Properties predicted by machine learning:

Formula	Symmetry	Functional	Free-carrier plasma frequency [eV]
MgTcPdPt intermetallic	I-4m2	ML-r2SCAN	4.0
La2HfSi2Ge2Ru4	I4mm	ML-r2SCAN	3.3
Ba12Au6Zn intermetallic	Im-3	ML-r2SCAN	1.6
HfCu8Pd6Au intermetallic	I4mm	ML-r2SCAN	4.1